# Approximate values from a learned model for known or invented materials (not first-principles results)

lanthanum monosilicide (#63) was studied in ML-r2SCAN+rVV10, where its volume per atom equals 26 A^3/atom.
Within ML-r²SCAN, La<sub>3</sub>Ag<sub>2</sub>Ga<sub>7</sub> (#166) is found to have an imaginary part of the dielectric constant due to interband transitions at 1.5 eV of 38.
Within ML-r2SCAN and PBEsol+U, La<sub>2</sub>Co<sub>2</sub>O<sub>5</sub> (#36) is found to have a RI of 2.3.
Within ML-r²SCAN, Ir<sub>3</sub>In<sub>7</sub> (#229) is found to have a highest magnetic moment on any atom of 0.16 μB.
Within ML-r2SCAN+rVV10, GdPaHBr<sub>4</sub>Cl<sub>2</sub> (#3) is found to have an estimated smallest direct gap including spin–orbit coupling (SOC) of 0.7 eV.
Within ML-r2SCAN+rVV10, against HSE06's band edges, a Fe substitutional on In in indium(III) arsenide (#216) is found to have a depth of the deepest CTL from the closest band edge of 0.14 eV.
Within ML-r2SCAN+rVV10 with HSE06 band edges, cubic PbTe(100) with an orthorhombic Sr<sub>3</sub>As<sub>4</sub>(110) overlayer is found to have a CBO (Sr<sub>3</sub>As<sub>4</sub> relative to PbTe) of 0.7 eV.
LaGa8Sc4 (C2/m) was studied in ML-r²SCAN, where its imaginary part of the dielectric constant due to interband transitions at 1 eV equals 34.
Within ML-r²SCAN, Li<sub>4</sub>Au<sub>3</sub>In<sub>4</sub> (#71) is found to have an imaginary part of the dielectric constant due to interband transitions at 2 eV of 14.
Within ML-r²SCAN, CaSc<sub>3</sub>Pt<sub>8</sub> (#160) is found to have a minimum Drude plasma frequency over polarization directions of 3.3 eV.
Within ML-r²SCAN, Sc<sub>2</sub>FePdAs<sub>2</sub> (#122) is found to have a constant-volume specific heat capacity at 298 K of 0.35 kJ/(kg K).
Within ML-r2SCAN+rVV10, Ba<sub>4</sub>Sb<sub>2</sub>Te (#28) (at 300 K) is found to have a Γ<sub>4ph</sub> as a percentage of Γ<sub>total</sub> for heat-carrying phonons of 9.